Q: What does ML-r2SCAN with HSE06 band edges give for MoNi4 on GaN(0001) (remark: this method failed a lab check)?
A: The electron barrier is 1.17 eV.